Estimated by a model fitted to DFT

| compound | functional | remark | interfacial work of separation [J m-2] |
|---|---|---|---|
| orthorhombic ZnSb(010) with a wurtz-kesterite Ag2ZnSiS4(010) overlayer | ML-r²SCAN+rVV10 | - | 0.47 |
| R-3m RbLuO2(0001) on F-43m InP(110) | ML-r²SCAN+rVV10 | - | 0.35 |
| Ir(001) on ZrSiO4(101) (zircon structure) | ML-r²SCAN+rVV10 | this method failed a lab check: a work of adhesion's change between two substrates | 1.6 |
| Pm-3m TbHg(110) on I4/mcm CoSn2(100) | ML-r²SCAN+rVV10 | - | 1.92 |
| MgWO4(010) with an Y(0001) overlayer | ML-r²SCAN+rVV10 | this method failed a lab check: a work of adhesion's change between two substrates | 2.32 |
| P-3m1 ZrTe2(0001) on I41/amd Sn(101) | ML-r²SCAN+rVV10 | - | 0.5 |
| cubic K2SnCl6(100) with a B2 VTc(100) overlayer | ML-r²SCAN+rVV10 | this method failed a lab check: work of separation | 0.73 |
| tetragonal Bi2O2Te(101) with a tetragonal FePd(001) overlayer | ML-r²SCAN+rVV10 | this method failed a lab check: work of separation | 2.23 |
| Fd-3m TiW(111) [bcc (111)] on P4/mbm V3B2(110) | ML-r²SCAN+rVV10 | - | 5.27 |
| Pnma Fe3C(110) on P63/mmc Re(10-10) | ML-r²SCAN+rVV10 | - | 5.3 |
| YF3(001) with an Al(111) overlayer | ML-r²SCAN+rVV10 | this method failed a lab check: a work of adhesion's change between two substrates | 0.58 |
| orthorhombic Ba2ZnAs2(110) with a cubic HfN(100) overlayer | ML-r²SCAN+rVV10 | this method failed a lab check: work of separation | 0.66 |
| perovskite SrBiO3(010) with a hexagonal Hf2S(0001) overlayer | ML-r²SCAN+rVV10 | this method failed a lab check: work of separation | 5.62 |
| P63/mmc PdTe(10-10) on Pnma Sb2Se3(100) | ML-r²SCAN+rVV10 | this method failed a lab check: work of separation | 0.36 |
| α-Cr2O3(01-12) with a tetragonal Nb5Te4(110) overlayer | ML-r²SCAN+rVV10 | this method failed a lab check: work of separation | 1.07 |
| La(001) on VB(101) (CrB structure) | ML-r²SCAN+rVV10 | this method has passed no lab check, and failed one on pairs that react | 2.8 |
| tetragonal BaSe3(001) with a sillenite Bi12GeO20(100) overlayer | ML-r²SCAN+rVV10 | - | 0.46 |
| B2 YAg(111) with a hexagonal C(0001) overlayer | ML-r²SCAN+rVV10 | - | 0.94 |
| Fm-3m RbBr(100) on P-3m1 CaZn2As2(0001) | ML-r²SCAN+rVV10 | - | 0.36 |
| I4/mcm Hf2Si(101) on P63/mmc Cd(0001) | ML-r²SCAN+rVV10 | - | 2.11 |
| tetragonal ZrO2(100) with a cubic ZnSe2(110) overlayer | ML-r²SCAN+rVV10 | - | 0.66 |
| I4/m Nb21S8(100) on Fm-3m PbTe(100) | ML-r²SCAN+rVV10 | this method failed a lab check: work of separation | 1.79 |
| MoSi2-type TaNi2(110) with a δ-NbN(100) overlayer | ML-r²SCAN+rVV10 | - | 2.83 |
| β-BeO2H2(101) with a hexagonal LaZn5(0001) overlayer | ML-r²SCAN+rVV10 | this method failed a lab check: work of separation | 0.65 |
| hexagonal Pt2B(0001) with a cubic LiZn(111) overlayer | ML-r²SCAN+rVV10 | - | 2.73 |
| hexagonal Cd(0001) with a tetragonal NbAs(101) overlayer | ML-r²SCAN+rVV10 | - | 1.44 |
| Pa-3 PdAs2(111) on R-3m Sb(0001) | ML-r²SCAN+rVV10 | - | 1.03 |
| Be(0001) on SiC(110) (zinc blende structure) | ML-r²SCAN+rVV10 | this method failed its lab check | 2.7 |
| I41/amd YSi2(001) on P-3m1 SrMg2N2(10-11) | ML-r²SCAN+rVV10 | this method failed a lab check: work of separation | 1.16 |
| rhombohedral Bi2Te3(0001) with a wurtz-stannite Cu2CdSiSe4(010) overlayer | ML-r²SCAN+rVV10 | - | 0.24 |
| tetragonal Ta2Se(001) with an orthorhombic TiSi(210) overlayer | ML-r²SCAN+rVV10 | - | 0.73 |
| trigonal Ti2O(0001) with a cubic Nb3Sn(100) overlayer | ML-r²SCAN+rVV10 | - | 3.93 |